Formula; Symmetry; Method; Result
LiPr2(SeN2)2F3; C2/c; ML-r²SCAN; elastic constant (C13) 40 GPa
Sc2SnS5; Pbam; an ML model of an independent-particle absorption spectrum (r2SCAN+rVV10, shifted to HSE06's gap); birefringence at 589 nm 0.242
Hf2TlC MAX phase; -; ML-r²SCAN; Young's modulus 233 GPa
SbSe2; I213; ML-r2SCAN+rVV10 and r2SCAN; electron Frohlich coupling 1.08